* bilayer of NbOBr2: ML-r2SCAN+rVV10 (remark: this method failed a lab check) W_sep 0.23 J m-2
* triclinic In3Si3Sb in P-1, No. 2: ML-r2SCAN meta-GGA formation energy per atom 0.1 eV/atom
* Hf3Zr15Ti4Rh8 in Cm: ML-r2SCAN meta-GGA B0 130 GPa
* Ba4ThO6 in R-3c: ML-r2SCAN meta-GGA total (electronic + ionic) dielectric constant 26
* Tl(0001)/monolayer BiOBr contact: ML-r2SCAN+rVV10 work of adhesion W_adh for rigid separation 0.3 J m-2
* monoclinic Bi2Cd2O2Te3 in C2/m, No. 12, Bi–Cd antisite pair, charge: 0: ML-r2SCAN+rVV10 formation energy of a close antisite pair 0.9 eV
* amorphous Y55As45 oxynitride with 40% N: an ML model of a learned potential density (d) 4.9 g/cc
* melt-quenched amorphous Ge0.5W0.22In0.2Zn0.08O2.04: ML-r2SCAN+rVV10 (remark: a learned potential made the glass) Young modulus 55 GPa
* tetragonal ordered AlSb0.5As0.5 in P-4m2, No. 115, C replacing Sb: ML-HSE06 hybrid DFT (remark: further charges may be stable) transition level ε(0/-) measured from the VBM 0.0 eV
* tetragonal Na2RbAsS4 in I-42m, No. 121, Ba replacing Rb: ML-r2SCAN with HSE06 band edges (remark: further charges may be stable) transition level ε(+/0) measured from the VBM 2.5 eV
* monoclinic IrTl2K2O6 in C2/m, No. 12: ML-r2SCAN meta-GGA formation energy per atom -1.1 eV/atom
* AgNbO3/CaGeO3 on GdScO3(001): an ML model of a dielectric-dependent hybrid+SOC (remark: this method failed a lab check) VBO (AgNbO3 − CaGeO3) 0.9 eV
* hexagonal Rh3SiSb (10-10) in P6_3/m, No. 176: ML-r2SCAN meta-GGA E_vac − EF 4.7 eV
* ThTaC5Se3N4 in Cmcm, at 300 K: ML-r2SCAN meta-GGA lattice thermal conductivity κ_pure of isotopically pure material 1.8 W/mK
* monoclinic BaSiP3 in P2_1/c, No. 14, S replacing P: ML-HSE06 hybrid DFT (remark: further charges may be stable) transition level ε(+/0) measured from the VBM 1.4 eV
* monoclinic AlGaZnTe2Po2 in C2, No. 5: ML-r2SCAN+rVV10 electron effective mass 0.15 m_e
* FrCeAgS3 in R-3, (11-26) surface: ML-r2SCAN+rVV10 ionization energy 4.6 eV
* melt-quenched amorphous silicon lanthanum yttrium oxynitride (La/(Si+La+Y) = 0.28, Y/(Si+La+Y) = 0.11, N/(N+O) = 0.07): an ML model of a learned potential density (d) 3.9 g/cc
* orthorhombic MnV2Ba2O9 in P2_12_12, No. 18: ML-GW (G0W0 from r2SCAN) estimated band gap Eg 4.0 eV
* triclinic AlIn2Li2Ge2P in P-1, No. 2: ML-r2SCAN meta-GGA modulus of rigidity (G) 37 GPa
* triclinic U3GdRb5KI6Cl18 in P-1, No. 2: ML-r2SCAN+rVV10 electron effective mass 18 m_e
* amorphous Si26Ge39Se35: ML-r2SCAN with HSE06's shift (remark: a learned potential made the glass; this method failed a lab check) estimated Tauc-plot optical bandgap 1.0 eV
* CaZrO3/Pb0.5Ba0.5TiO3 interface on a (001) Sr0.5Ca0.5HfO3 substrate: an ML model of a dielectric-dependent hybrid+SOC (remark: this method failed a lab check) CBO (Ba0.5Pb0.5TiO3 − CaZrO3) -2.3 eV
* monoclinic Pt2N in P2_1/c, No. 14: ML-r2SCAN meta-GGA estimated band gap Eg 0.0 eV